Estimated by a model fitted to DFT

{"formula": "silicon", "case": "nearest-neighbour pair of Cl at an interstitial site and the Fe_i defect", "xc": "ML-estimated HSE06", "neutral-state association energy [eV]": 0.7}
{"formula": "wurtzite GaN", "case": "C on N's site next to F on N's site", "xc": "ML-predicted HSE06", "binding energy with the Fermi level at the conduction band's bottom [eV]": 0.42}
{"formula": "HfO2", "sg": "Pca21", "case": "Br_O-W_Hf pair", "xc": "ML-HSE06", "energy gain upon Br_O(+1) + W_Hf(-3) → Br_O–W_Hf(-2) [eV]": 1.62}